Machine-learning estimates, not calculations

estimated hybrid DFT (HSE06) gives a defect pair of the beryllium interstitial and a molybdenum substitutional on silicon in 4H-SiC an E$_b$ for Fermi energy at the conduction band edge (energy cost of separating the pair) of 1.14 eV.

estimated hybrid DFT (HSE06) gives a defect pair of a nitrogen self-interstitial and a manganese substitutional on aluminum in AlN an E$_b$ for Mn$_{\mathrm{Al}}^{×}$ + N$_{\mathrm{i}}^{×}$ -> (Mn$_{\mathrm{Al}}$-N$_{\mathrm{i}}$)$^{×}$ (energy cost of separating the pair) of 1.7 eV.

ML-hybrid DFT (HSE06) predicts that a defect pair of a substitutional zinc atom and a substitutional antimony atom in Si (remark: shallow levels aren't counted) has an E$_c$ − ε(0/-) of 0.85 eV.

estimated hybrid DFT (HSE06) gives Nb on Ge's site next to interstitial F in α-quartz GeO2 (P3121) an E$_b$ for neutral pair from neutral constituents (energy cost of separating the pair) of 4.16 eV.

surrogate hybrid DFT (HSE06) predicts that Ta migration by the interstitial mechanism in Ga2O3 (C2/m) (β-phase, charge +1) has a migration barrier of 1.24 eV.

ML-hybrid DFT (HSE06) predicts that a defect pair of a scandium substitutional on gallium and a calcium substitutional on gallium in GaN has an E$_b$ for Ca$_{\mathrm{Ga}}^{•}$ + Sc$_{\mathrm{Ga}}^{×}$ -> (Ca$_{\mathrm{Ga}}$-Sc$_{\mathrm{Ga}}$)$^{•}$ (energy cost of separating the pair) of 0.07 eV.

ML-DFT (r2SCAN) predicts that diffusion of interstitial hydrogen in cubic In$_2$O$_3$ (Ia-3) (bixbyite, q = +1) has a migration barrier of 0.98 eV.

estimated DFT (r2SCAN) predicts that Y migration by the interstitial mechanism in C (Fd-3m) (diamond-cubic, charge +3) has a migration barrier of 2.7 eV.

estimated hybrid DFT (HSE06) gives Mn on Hf's site next to interstitial O in monoclinic HfO2 (P21/c) an E$_b$ for Mn$_{\mathrm{Hf}}$′′ + O$_{\mathrm{i}}$′′ -> (Mn$_{\mathrm{Hf}}$-O$_{\mathrm{i}}$)′′′′ (energy cost of separating the pair) of -0.55 eV.

surrogate hybrid DFT (HSE06) predicts that a defect pair of the fluorine interstitial and a magnesium vacancy defect in MgO has an E$_b$ for Fermi energy at the conduction band edge (energy cost of separating the pair) of -0.46 eV.

ML-predicted hybrid DFT (HSE06) predicts that S on O's site next to Sb on Zr's site in HfZrO4 (Pc) (an ordered alloy) (remark: shallow levels aren't counted) has an ε(-/2-) − E$_v$ of 5.28 eV.

estimated hybrid DFT (HSE06) predicts that a defect pair of the lithium interstitial and an arsenic substitutional on nitrogen in sinoite (Si$_2$N$_2$O) (remark: shallow levels aren't counted) has an ε(+/-) − E$_v$ of 4.74 eV.

estimated hybrid DFT (HSE06) predicts that a defect pair of the hydrogen interstitial and a beryllium substitutional on zirconium in baddeleyite (ZrO$_2$) (remark: shallow levels aren't counted) has an ε(+/-) − E$_v$ of 1.19 eV.

ML-estimated hybrid DFT (HSE06) predicts that a defect pair of the chromium interstitial and a substitutional nitrogen atom in Ge has an E$_b$ for Fermi energy at mid-gap (energy cost of separating the pair) of 1.67 eV.

ML-hybrid DFT (HSE06) gives Ge on Zn's site next to Ge on Zn's site in zinc-blende ZnS (F-43m) (remark: shallow levels aren't counted) an ε(2+/0) − E$_v$ of 1.79 eV.

surrogate hybrid DFT (HSE06) gives Ag on In's site next to K on In's site in zinc-blende InP (F-43m) (remark: shallow levels aren't counted) an ε(-/2-) − E$_v$ of 0.62 eV.